compound; symmetry; system; theory; remark; result
Ba2SrCo2CuO8; P-1, no. 2; -; ML-r2SCAN+U; -; me* 6.1 m_e
Si0.9Sr0.1O1.9/GaN insulator-semiconductor interface; -; -; ML-r2SCAN with hybrid band edges; "a learned potential made the glass; this method failed a lab check"; conduction band offset (barrier for electrons) 3.65 eV
NbPtGa; P-62m, no. 189; pair of Ga_Pt and Pt_Ga antisite defects, charge: 0; ML-r²SCAN; -; site-exchange energy for two neighboring atoms 1.21 eV
K2SiC23N(PF6)F6; P1; -; ML-HSE; -; predicted energy band gap 0.50 eV
Sr2CaBN3; P4/mmm, no. 123; Nd at the Ca position, in the growth limit that most favours this defect; ML-r2SCAN with HSE06 band edges; further charges may be stable; formation energy (EF = Eg/2) -0.10 eV
NbB2 on top of AlGaN2(0001); -; -; ML-r²SCAN; -; energy per unit interface area 0.28 J/m2
Li2Ti3N4; R-3m; -; ML-r²SCAN; -; formation enthalpy -1.57 eV per atom
As15H18BrNO3; P21; -; ML-r2SCAN+rVV10; -; predicted energy band gap 1.67 eV